Neural-network predictions (not calculations)

[ML-DFT (r2SCAN)] Pd4SrSi2 (P42/mnm, #136): resistivity times mean free path = 14.2 ×10⁻¹⁶ Ω m²
[ML-DFT (r2SCAN)] Pt8IrZn3Ca9Sr3 (P-42m, #111): resistivity times mean free path = 36.1 ×10⁻¹⁶ Ω m²
[ML-DFT (r2SCAN)] PtRhLa (Imma, #74): resistivity times mean free path = 14.8 ×10⁻¹⁶ Ω m²
[ML-DFT (r2SCAN)] Fe3Pd4Ru4 (Immm): resistivity times mean free path = 11.8 ×10⁻¹⁶ Ω m²
[ML-DFT (r2SCAN)] AgIr3Y4 (R-3m, #166): resistivity times mean free path = 14.9 ×10⁻¹⁶ Ω m²
[ML-DFT (r2SCAN)] GaZnLa (Pnma, #62): resistivity times mean free path = 46.3 ×10⁻¹⁶ Ω m²
[ML-DFT (r2SCAN)] Au8Pd4Ni3 (Ibam, #72): resistivity times mean free path = 14.4 ×10⁻¹⁶ Ω m²
[ML-DFT (r2SCAN)] ZnIr2Os (P4/mmm, #123): resistivity times mean free path = 7.5 ×10⁻¹⁶ Ω m²
[ML-DFT (r2SCAN)] CaMg3Rh4 (I4/mmm): resistivity times mean free path = 10.3 ×10⁻¹⁶ Ω m²
[ML-DFT (r2SCAN)] Ti2Ni3Ga3 (Pmmm): resistivity times mean free path = 13.9 ×10⁻¹⁶ Ω m²
[ML-DFT (r2SCAN)] SnTi3Se6 (R-3): resistivity times mean free path = 39.7 ×10⁻¹⁶ Ω m²
[ML-DFT (r2SCAN)] Pb4Sn2F (I4/mmm): resistivity times mean free path = 19.1 ×10⁻¹⁶ Ω m²
[ML-DFT (r2SCAN)] Pd2Sc3Ge4 (C2/m, #12): resistivity times mean free path = 23.3 ×10⁻¹⁶ Ω m²
[ML-DFT (r2SCAN)] Au5Fe (P-62m, #189): resistivity times mean free path = 14.4 ×10⁻¹⁶ Ω m²
[ML-DFT (r2SCAN)] Sn3Tc3ReInY4 (P4/mmm, #123): resistivity times mean free path = 23.9 ×10⁻¹⁶ Ω m²
[ML-DFT (r2SCAN)] Mo2YGe2C (P4/mmm, #123): resistivity times mean free path = 15.6 ×10⁻¹⁶ Ω m²
[ML-DFT (r2SCAN)] Ir2Fe4Ga2Al9Y6 (P-42m, #111): resistivity times mean free path = 35.6 ×10⁻¹⁶ Ω m²
[ML-DFT (r2SCAN)] Sn2NiSc8 (C2/m, #12): resistivity times mean free path = 34.5 ×10⁻¹⁶ Ω m²
[ML-DFT (r2SCAN)] Au8Ni2Al (C2/m, #12): resistivity times mean free path = 12.7 ×10⁻¹⁶ Ω m²
[ML-DFT (r2SCAN)] PtPd4Ca2Si3 (P-4m2, #115): resistivity times mean free path = 12.1 ×10⁻¹⁶ Ω m²
[ML-DFT (r2SCAN)] In5Ru6Nb (Cmm2, #35): resistivity times mean free path = 15.2 ×10⁻¹⁶ Ω m²
[ML-DFT (r2SCAN)] Ag4NiY2As3 (P-4m2, #115): resistivity times mean free path = 29.0 ×10⁻¹⁶ Ω m²
[ML-DFT (r2SCAN)] Ca4La3MgNi6Sn5 (Cmcm): resistivity times mean free path = 28.6 ×10⁻¹⁶ Ω m²
[ML-DFT (r2SCAN)] Cu2PdAuSe6 (C2/m): resistivity times mean free path = 28.6 ×10⁻¹⁶ Ω m²